| Formula | Theory | Remark | Work of separation (WoS) [J/m2] |
|---|---|---|---|
| P-6m2 MoC(10-10) on I4/mmm La2BiO2(103) | ML-r2SCAN+rVV10 | this method failed a lab check | 1.78 |
| cubic BaF₂(110)/cubic Bi₂Sn₂O₇(110) | ML-r2SCAN+rVV10 | this method failed a lab check | 0.57 |
| cubic BaS(100)/cubic ZnSe(110) | ML-r2SCAN+rVV10 | this method failed a lab check | 0.41 |
| tetragonal YSi₂(001)/chalcopyrite CaGeN₂(001) | ML-r2SCAN+rVV10 | this method failed a lab check | 2.52 |
| antiperovskite Ti₃AlN(100)/cubic BaF₂(110), coincidence cell 3 | ML-r2SCAN+rVV10 | this method failed a lab check | 0.79 |
| β-BeO₂H₂(101)/cubic AlP(111)B, coincidence cell 2 | ML-r2SCAN+rVV10 | this method failed a lab check | 1.03 |
| rock-salt LiF(100)/monoclinic ScAl₃N₄(010) [wurtzite (11-20)] | ML-r2SCAN+rVV10 | this method failed a lab check | 0.93 |
| orthorhombic HfGeTe₄(010)/tetragonal SnO₂(101) | ML-r2SCAN+rVV10 | this method failed a lab check | 0.42 |